a P-43m copper niobium selenide (110)/Ibam Ba2ZnAs2 (010) junction was studied in ML-r2SCAN+rVV10 (remark: this method failed a lab check), where its work of separation equals 0.93 J/m².

a P3221 silica (10-10)/Pm-3m barium stannate (100) junction was studied in ML-r2SCAN+rVV10 (remark: this method failed a lab check), where its work of separation equals 2.66 J/m².

Within ML-r2SCAN+rVV10, a P63/mmc gallium(II) sulfide (0001)/P4/nmm lanthanum fluorosulfide (001) junction (remark: this method failed a lab check) is found to have a work of separation of 0.28 J/m².

a Fd-3m LiZn (111)/I-42d copper indium sulfide (110) junction was studied in ML-r2SCAN+rVV10 (remark: this method failed a lab check), where its work of separation equals 1.35 J/m².

an I41/amd zirconium silicate (110)/R3m IGZO (11-20) junction was studied in ML-r2SCAN+rVV10 (remark: this method failed a lab check), where its work of separation equals 0.96 J/m².

Within ML-r2SCAN+rVV10, P21/c Mg3P2O8(011) on Pnma Ca2GeO4(010) (remark: this method failed a lab check) is found to have a work of separation of 1.28 J/m².

Within ML-r2SCAN+rVV10, a Pm-3m NdZn (110)/P4/nmm bismuth oxyfluoride (001) junction (remark: this method failed a lab check) is found to have a work of separation of 1.53 J/m².

P3121 BaZnO2(01-12) on I-42d CuInS2(110) was studied in ML-r2SCAN+rVV10 (remark: this method failed a lab check), where its work of separation equals 1.29 J/m².